Estimated by a model fitted to DFT

* wurtzite GaN, As_Ga substitutional defect paired with Hf at a site normally held by Ga at nearest-neighbour distance: ML-HSE06 binding energy of the +1 complex 0.45 eV
* baddeleyite-type HfO2, Br_O substitution next to La at a Hf site: estimated HSE06 (remark: shallow levels aren't counted) ε(+2/0) − E_V 1.06 eV
* SiC [P63mc], +1 state of substitutional Bi on the C sublattice diffusing with a C vacancy, 4H: ML-estimated r2SCAN activation energy for migration 6.22 eV